{"compound": "C2/m NbTe2(20-1) on R3m Sb2TeSe2(0001)", "method": "ML-r2SCAN+rVV10 with HSE06 band edges", "remark": "this method failed a lab check", "φ_Bn [eV]": 0.22}
{"compound": "Fm-3m Co2MnSn(110) on Fd-3m MgAl2O4(100)", "method": "ML-r2SCAN+rVV10 with HSE06 band edges", "remark": "this method failed a lab check", "φ_Bn [eV]": 3.09}
{"compound": "Fm-3m Au(100) on F-43m ScNiSb(110)", "method": "ML-r2SCAN+rVV10 with HSE06 band edges", "remark": "this method failed a lab check", "φ_Bn [eV]": 0.29}
{"compound": "Ti6O(0001)/LaAsTe(001) contact", "method": "ML-r2SCAN+rVV10 with HSE06 band edges", "remark": "this method failed a lab check", "φ_Bn [eV]": -0.07}